These calculated values have been blurred a little, so none is exact

Compound & Space group & System & Theory & Remark & Result \\
\hline
ferroelectric orthorhombic HfO2 & - & Zr_Hf-V_O pair & approximate HSE06 & - & binding energy of the complex formed via Zr_Hf(0) + v_O(+1) → Zr_Hf–v_O(+1) -0.05 eV \\
bulk hexagonal BN & - & B substituting for N in the first coordination shell of a single C atom replacing N & approximate HSE06 & - & binding energy in the neutral charge state 0.69 eV \\
α-quartz SiO2 & P3221 & P on the Si site beside Ga replacing a Si atom & approximate HSE06 & the host may rearrange around Ga_Si–P_Si(-2) & pair binding energy for a Fermi level at the conduction band's bottom -0.2 eV \\
zinc-blende InP & F-43m & nearest-neighbor pair of a vacant In site and Zn at an In site & approximate HSE06 & Zn_In–v_In(0) can rearrange into a lower defect; the host may rearrange around Zn_In–v_In(0); Zn_In–v_In can rearrange into a lower defect; v_In(0) can rearrange into a lower defect; the host may rearrange around v_In(0); v_In can rearrange into a lower defect & complex binding energy, Zn_In(-1) + v_In(0) + h⁺ → Zn_In–v_In(0) 1.98 eV \\
alpha-Al2O3 & R-3c & N substituting for O immediately neighbouring the Si-on-Al substitution & approximate HSE06 & - & binding energy associated with N_O(-1) + Si_Al(-1) → N_O–Si_Al(-2) 0.69 eV \\
hafnon, HfSiO4 & - & N_O-V_O pair & approximate HSE06 & - & binding energy of the -3 complex -0.37 eV \\
anatase TiO2 & - & empty O lattice site next to the V_Ti defect & approximate HSE06 & the host may rearrange around v_O–v_Ti(+2); a lower state of v_O–v_Ti(+2) may be missing; the host may rearrange around v_Ti(0) & equilibrium binding energy at the host's own trapped hole's level 0.61 eV \\
HfZrO4 & Pc & complex of one C atom in place of a host O atom and an empty O lattice site at nearest-neighbour separation, an ordered alloy & approximate HSE06 & the host may rearrange around C_O–v_O(+6); C_O–v_O(+6) may not be converged; the host may rearrange around C_O(+4) & defect-pair binding energy for C_O(+4) + v_O(+2) → C_O–v_O(+6) -0.26 eV \\